# Approximate values from a learned model

With ML-r2SCAN+rVV10, we obtain for Cs2SiTe4 in C2/m a hole DOS mass m$_{dh}$ of 1.75 m_0.
Calculations on Li1 Te4 W2 in P1 with ML-r2SCAN+rVV10 yield a hole DOS mass m$_{dh}$ of 2.17 m_0.
With ML-r2SCAN+rVV10, we obtain for Ac2 Se3 in R$\bar{3}$m a hole DOS mass m$_{dh}$ of 1.30 m_0.
With ML-DFT-r2SCAN, we obtain for GdSc3S4O2 in Pnma a hole DOS mass m$_{dh}$ of 0.85 m_0.
Calculations on Mn2 Mo1 O8 Se4 W3 in Cmc2$_1$ with ML-r2SCAN+rVV10 yield a hole DOS mass m$_{dh}$ of 3.05 m_0.
With ML-r2SCAN+rVV10, we obtain for As1 Br3 Ca2 Sr1 in P4/mmm a hole DOS mass m$_{dh}$ of 0.98 m_0.
With ML-r2SCAN+rVV10, we obtain for Ag1 Cl3 K1 Li1 in Cmcm a hole DOS mass m$_{dh}$ of 4.8 m_0.
Calculations on B8 H12 O3 S2 in P2$_1$ with ML-r2SCAN+rVV10 yield a hole DOS mass m$_{dh}$ of 7.6 m_0.